ML estimates (not simulated directly).

[ML-r2SCAN+rVV10 with HSE06 band edges] Cd (0001)/B2O3 (01−11) (trigonal boria structure) interface: electron barrier = 2.6 eV
[ML-r2SCAN] Au(Be) alloy at 400 K: free energy of segregation to grain boundaries = -0.5 eV